Throughout this document, values are a machine-learned model's estimates of what the named functional would produce, not calculations or measurements. Some random noise has been added.

According to ML-HSE06, the pair binding strength (energy by which the neutral pair lies below its separate neutral constituents) for the Hf_i defect and Bi on the Mg sublattice on neighbouring sites in MgO equals about 4.4 eV.
The defect-pair binding energy obtained with ML-HSE06 for β-Ga2O3 containing one W atom in an interstitial position and an extra Cu atom between lattice sites as nearest neighbours (remark: all defects neutral) is 0.1 eV.
Entry for a defect pair in ZnTe with the Sc_Zn substitutional defect next to an interstitial Ag atom: ML-HSE06 defect-pair binding energy (all species neutral, positive for attraction) = about 0.7 eV.
[ML-HSE06] The neutral binding energy (referenced to the two isolated neutral defects, positive if pairing is favoured) for interstitial N with an interstitial Co atom as its nearest neighbour in rutile SnO2 is 3.2 eV.
Our ML-HSE06 estimate of the binding energy (drop in energy from two distant neutral defects to one neutral pair) for interstitial O adjacent to the Si_Te substitutional defect in zinc-blende ZnTe is about 2.33 eV.
We report the ML-HSE06 binding energy (drop in energy from two distant neutral defects to one neutral pair) for Sr substituting for In directly beside substitutional S on the O site in In2O3 as 0.45 eV.
Density functional theory with ML-HSE06 puts the complex binding energy (sum of the two neutral formation energies minus that of the neutral pair) for substitutional Sr on the Zn site next to a single Pd interstitial in ZnTe (F-43m) at about 0.9 eV.
